The following values are all machine-learning estimates of the named functional's results, rather than calculations or measurements. Some random noise has been added.

Evaluating the pair binding energy for the Br_O substitutional defect and the F_i defect in adjacent positions in the litharge-type SnO lattice (remark: all defects neutral) with ML-predicted HSE06 gives about 1.0 eV.
According to ML-predicted r2SCAN, the relaxed work of separation (impurity left on the energetically preferred surface) for the Mo(110)/NbC(001) (rock salt structure) stack with 6.0e14 atoms/cm² of O between the layers (remark: not checked against measurements) equals 0.9 J/m².
For the S_i defect and substitutional Pt on the Ge site in adjacent positions in the rutile GeO2 lattice (remark: all defects neutral), the ML-predicted HSE06 defect-pair binding energy is about 0.50 eV.
Within the ML-predicted r2SCAN approximation, the segregation energy (dopant energy at the best interface site minus that inside the semiconductor) for a single Sb atom replacing Si at the Si(001) face beneath a layer of TiRu (relaxed from COD 1537946) (remark: an idealized interface) takes the value about -0.9 eV.
Note on the first-neighbour pair formed by substitutional Sc and the Ag-on-Si substitution in Si (Fd-3m): association energy (energy released on pairing, with all species neutral) with ML-predicted HSE06 is 1.45 eV.
In ML-predicted HSE06, the neutral-interstitial binding energy associated with the Pt_i defect attached to a cluster of two As substituted next to a vacancy in germanium is 3.0 eV.
In ML-predicted HSE06, the pair binding energy associated with the Nb_i defect adjacent to a substitutional Ag atom in Ge (remark: all defects neutral) is 2.0 eV.
When Cu(111)/corundum-type Al2O3(11-20) with Cl at 1/4 monolayer coverage between film and substrate (remark: this method failed a lab check: a work of adhesion's change between two substrates) is treated with ML-predicted r2SCAN+rVV10, the impurity-modified work of separation is about 0.5 J/m2.
The ML-predicted r2SCAN+rVV10 work of separation (relaxed, with the impurity staying on whichever surface gives the lower energy) for Ru(0001) deposited over Si at a dose of 8.0e14 cm^-2 on rock salt-type MgO(001) (remark: this method failed a lab check: a work of adhesion's change between two substrates) is about 0.8 J/m2.
The entry for the Nb_B substitutional defect in the first coordination shell of one Ta atom in place of a host B atom in BN (P63/mmc) records the ML-predicted HSE06 binding energy (cost of moving the two defects far apart, all species neutral) as 1.8 eV.
Within the ML-predicted HSE06 approximation, the binding energy (cost of moving the two defects far apart, all species neutral) for a defect pair in SiGe (F-43m) with one H atom in place of a host Si atom next to Pt on the Ge sublattice takes the value about 1.5 eV.
The predicted binding energy for substitutional O next to an interstitial Pd atom in Si (remark: all defects neutral), using ML-predicted HSE06, is 2.00 eV.
For a complex of the S-on-Te substitution and interstitial H at nearest-neighbour separation in zinc-blende ZnTe, the ML-predicted HSE06 binding energy (energy released when two neutral defects form a neutral pair) is about 1.29 eV.
For a complex of H substituting for Si and the Cu-on-Ge substitution at nearest-neighbour separation in SiGe, ordered as zinc blende (the real alloy is random), ML-predicted HSE06 gives the defect-pair binding energy (all species neutral, positive for attraction) as 1.15 eV.
This section concerns an overlayer of Li(110) on Mo2C(111) (ζ-Fe2N structure) with 9.2 atoms of O per square nanometre at the buried interface (remark: not checked against measurements), whose relaxed work of separation (cost per unit area of detaching the film, with the impurity on the more favourable face) in ML-predicted r2SCAN is 0.69 J/m2.
The ML-predicted r2SCAN result for the best-site segregation energy (interface minus semiconductor interior) of the Ni2Si/Ge(110) heterointerface hosting the Cl_i defect (remark: an idealized interface) is -2.5 eV.
Turning to C substituting for Mg and B at an interstitial site side by side in MgO, the ML-predicted HSE06 binding energy (energy released when two neutral defects form a neutral pair) amounts to about 6.2 eV.
Our ML-predicted HSE06 estimate of the binding energy (drop in energy from two distant neutral defects to one neutral pair) for La on the W sublattice in the first coordination shell of one Sc atom in place of a host W atom in WS2 (P63/mmc) is about 0.3 eV.
